These calculated values have been blurred a little, so none is exact.

The entry for a ZrAl₃/diamond(001) stack (remark: this method failed its lab check) records the approximate r2SCAN with HSE06 band edges n-SBH as 4.07 eV.
Note on V_Ga-mediated Ge_Ga diffusion in wurtzite GaN (doubly negative): maximum saddle-point energy of jumps in which the solute moves with approximate HSE06 is 2.50 eV.
For antimony replacing germanium or silicon at the interface of Si₀.₅Ge₀.₅ grown on (001)-oriented germanium (1.55×10¹⁴ cm⁻²) (remark: the alloy is an ordered stand-in), we find the approximate r2SCAN energy of segregation to the interface from within Si₀.₅Ge₀.₅ to be about 0.06 eV.
The approximate HSE06 + spin-orbit coupling functional places the CBO (Al₀.₃₇₅Ga₀.₆₂₅Sb − Al₀.₇₅Ga₀.₂₅Sb) for the junction between AlₓGa₁₋ₓSb (x = 0.75) and AlₓGa₁₋ₓSb (x = 0.375) grown on GaAs₀.₁₂₅Sb₀.₈₇₅(001) at 0.0 eV.
When the Sr–Ti complex (SrHf–TiHf) in polar orthorhombic HfO₂ (Pca2₁) is treated with approximate HSE06, the trap depth E_c − E_t (-4/-3) is about -0.1 eV.
The predicted trap level E_t − E_v (-1/0) for the Be–Si complex (BeC–SiC) in C (Fd3̄m), using approximate HSE06, is about 3.8 eV.
The lowest calculated energy vs. the NN pair (charge -1, separation 4.37 Å) for the B–Ca complex (BAl–CaAl) in wurtzite AlN, according to approximate r2SCAN, is 0.5 eV.
Note on the C–Cl complex (CAl–ClO) in sapphire (Al₂O₃) (remark: C_Al–Cl_O(-2) can rearrange into a lower defect; C_Al–Cl_O(-2) has rearranged away from the named sites; C_Al–Cl_O can rearrange into a lower defect): trap level E_t − E_v (-2/0) with approximate r2SCAN is 4.63 eV.
